Machine-learning estimates, not calculations

NbPd<sub>3</sub> (101) (I4/mmm)/BAsO<sub>4</sub> (100) (I-4) interface by estimated r2SCAN+rVV10 (remark: this method failed a lab check: work of separation) => work of separation 3.13 J/m²
Pbcn Mo2C(111) on P63/mmc Co(0001) by estimated r2SCAN+rVV10 => work of separation 3.79 J/m²
CaF<sub>2</sub> (111) (Fm-3m)/Cs<sub>2</sub>TeBr<sub>6</sub> (111) (Fm-3m) interface by estimated r2SCAN+rVV10 => work of separation 0.25 J/m²
Pd(111) on MoSi-ended Mo3Si(001) (A15 structure) by estimated r2SCAN+rVV10 (remark: this method has passed no lab check, and failed one on pairs that react) => work of separation 4.56 J/m²
InSb (100) (F-43m)/LiH (100) (Fm-3m) interface by estimated r2SCAN+rVV10 => work of separation 0.39 J/m²
HfSi<sub>2</sub> (010) (Cmcm)/Nb<sub>3</sub>Se<sub>4</sub> (11-20) (P6<sub>3</sub>/m) interface by estimated r2SCAN+rVV10 => work of separation 1.83 J/m²
SnO<sub>2</sub> (110) (P4<sub>2</sub>/mnm)/RbLaSe<sub>2</sub> (10-14) (R-3m) interface by estimated r2SCAN+rVV10 => work of separation 0.82 J/m²
V (110) in contact with Mo-terminated Mo<sub>2</sub>B (001) (CuAl2 structure) by estimated r2SCAN+rVV10 (remark: this method has passed no lab check, and failed one on pairs that react) => work of separation 5.65 J/m²
Bi (01-12) (R-3m)/BaSrTi<sub>2</sub>O<sub>6</sub> (100) (I4mm) [perovskite (110)] interface by estimated r2SCAN+rVV10 (remark: this method failed a lab check: work of separation) => work of separation 0.52 J/m²
Ag (110) (Fm-3m)/Ti<sub>3</sub>AlN (110) (Pm-3m) interface by estimated r2SCAN+rVV10 => work of separation 3.75 J/m²
SrCO<sub>3</sub> (100) (Pnma)/Ca<sub>3</sub>VN<sub>3</sub> (010) (Cmcm) interface by estimated r2SCAN+rVV10 => work of separation 0.97 J/m²
R-3 BiI3(0001) on P-3m1 SnS2(0001) by estimated r2SCAN+rVV10 => work of separation 0.19 J/m²
V<sub>2</sub>C (110) (Pbcn)/ZrS<sub>3</sub> (001) (P2<sub>1</sub>/m) interface by estimated r2SCAN+rVV10 (remark: this method failed a lab check: work of separation) => work of separation 4.32 J/m²
YZn (111) (Pm-3m)/RuAl (111) (Pm-3m) interface by estimated r2SCAN+rVV10 => work of separation 4.24 J/m²
CuAu (101) (P4/mmm)/BaI<sub>2</sub> (001) (Pnma) interface by estimated r2SCAN+rVV10 (remark: this method failed a lab check: work of separation) => work of separation 0.68 J/m²
P63/mmc Co(10-11) on Fddd RuAl2(001) by estimated r2SCAN+rVV10 (remark: this method failed a lab check: work of separation) => work of separation 3.91 J/m²
Fe<sub>2</sub>B (101) (I4/mcm)/ThTe (110) (Pm-3m) interface by estimated r2SCAN+rVV10 => work of separation 2.79 J/m²
Pm-3m ScRh3(100) on I-42m Cu2CdSnS4(001) by estimated r2SCAN+rVV10 (remark: this method failed a lab check: work of separation) => work of separation 2.44 J/m²
P63/mmc La(0001) on P4/mmm MnAl(001) by estimated r2SCAN+rVV10 => work of separation 2.63 J/m²
I-42d MgGeAs2(001) on P-3m1 SrMg2Bi2(0001) by estimated r2SCAN+rVV10 => work of separation 0.89 J/m²
ZrB<sub>2</sub> (11-20) (P6/mmm)/C (0001) (P6<sub>3</sub>/mmc) interface by estimated r2SCAN+rVV10 => work of separation 0.75 J/m²
W (110) (Im-3m)/TaTe<sub>2</sub> (20-1) (C2/m) interface by estimated r2SCAN+rVV10 => work of separation 1.61 J/m²
P63/mmc Lu(0001) on Pm-3m YAg(100) by estimated r2SCAN+rVV10 => work of separation 2.49 J/m²
CoAl(110) on B-ended AlB2(0001) (aluminium diboride structure) by estimated r2SCAN+rVV10 (remark: this method has passed no lab check, and failed one on pairs that react) => work of separation 3.49 J/m²
Hf<sub>2</sub>Te (001) (C2/m)/TiO<sub>2</sub> (100) (P4<sub>2</sub>/mnm) interface by estimated r2SCAN+rVV10 (remark: this method failed a lab check: work of separation) => work of separation 1.2 J/m²
Ta<sub>2</sub>C (0001) (P-3m1)/VB<sub>2</sub> (10-11) (P6/mmm) interface by estimated r2SCAN+rVV10 => work of separation 5.19 J/m²
NiAl (110) in contact with KCl (001) (rock salt structure) by estimated r2SCAN+rVV10 (remark: this method failed a lab check: a work of adhesion's change between two substrates) => work of separation 0.34 J/m²
Pnma BaCu2S2(100) on Fm-3m CdF2(110) by estimated r2SCAN+rVV10 => work of separation 1.46 J/m²
CeO<sub>2</sub> (110) (Fm-3m)/NdGaO<sub>3</sub> (001) (Pnma) interface by estimated r2SCAN+rVV10 => work of separation 1.84 J/m²
V (111) (Im-3m)/Co<sub>2</sub>MnSn (100) (Fm-3m) interface by estimated r2SCAN+rVV10 => work of separation 5.32 J/m²
Ta<sub>5</sub>B<sub>6</sub> (010) (Cmmm)/Ag<sub>3</sub>Sn (100) (Pmmn) interface by estimated r2SCAN+rVV10 => work of separation 2.72 J/m²
P63/mmc Ti3AlC2(0001) on Pn-3m SiC2N4(111) by estimated r2SCAN+rVV10 (remark: this method failed a lab check: work of separation) => work of separation 2.46 J/m²